Ni₃B (001) on hexagonal GaN (101̄0) by ML-r2SCAN+rVV10 with HSE06 band edges (remark: this method failed a lab check) => electron injection barrier 1.23 eV
Ni₃Si (111) on orthorhombic BaTiO₃ (010) by ML-r2SCAN+rVV10 with HSE06 band edges (remark: this method failed a lab check) => electron injection barrier 0.17 eV
P-3m1 Ag2F(10-10) on C2/c SbO2(11-1) by ML-r2SCAN+rVV10 with HSE06 band edges (remark: this method failed a lab check) => electron injection barrier 1.23 eV
ThGe (100) on 4H SiC (101̄0) by ML-r2SCAN+rVV10 with HSE06 band edges (remark: this method failed a lab check) => electron injection barrier 1.66 eV
NiSi₂ (111) on Sr₄As₂O (001) by ML-r2SCAN+rVV10 with HSE06 band edges (remark: this method failed a lab check) => electron injection barrier 0.67 eV
Im-3m Ta(110) on Fm-3m NaBr(100) by ML-r2SCAN+rVV10 with HSE06 band edges (remark: this method failed a lab check) => electron injection barrier 1.14 eV
ZrSiS (001) on KMgF₃ (110) by ML-r2SCAN+rVV10 with HSE06 band edges (remark: this method failed a lab check) => electron injection barrier 3.30 eV
ErMg (100) on Th₂N₂Te (102) by ML-r2SCAN+rVV10 with HSE06 band edges (remark: this method failed a lab check; 4f levels left out) => electron injection barrier 0.35 eV
Zr₃AlN (001) on Ag₂GeO₃ (011) by ML-r2SCAN+rVV10 with HSE06 band edges (remark: this method failed a lab check) => electron injection barrier -0.22 eV
HfRu (110) on Ca₄Sb₂O (001) by ML-r2SCAN+rVV10 with HSE06 band edges (remark: this method failed a lab check) => electron injection barrier 0.10 eV
ZrW₂ (100) on ScTaO₄ (110), fit 3 by ML-r2SCAN+rVV10 with HSE06 band edges (remark: this method failed a lab check) => electron injection barrier 1.31 eV
Ru (0001) on Si₂N₂O (100) by ML-r2SCAN+rVV10 with HSE06 band edges (remark: this method failed a lab check) => electron injection barrier 4.11 eV
NdZn (110) on IrSb₃ (110) by ML-r2SCAN+rVV10 with HSE06 band edges (remark: this method failed a lab check; 4f levels left out) => electron injection barrier 0.73 eV
Ag (111) on LaP (100) by ML-r2SCAN+rVV10 with HSE06 band edges (remark: this method failed a lab check) => electron injection barrier -0.45 eV
hexagonal Co (101̄0) on perovskite CaSnO₃ (010) by ML-r2SCAN+rVV10 with HSE06 band edges (remark: this method failed a lab check) => electron injection barrier 1.25 eV
HfB₁₂ (100) on InGaAs₂ (001) [zincblende (100)] by ML-r2SCAN+rVV10 with HSE06 band edges (remark: this method failed a lab check) => electron injection barrier 0.10 eV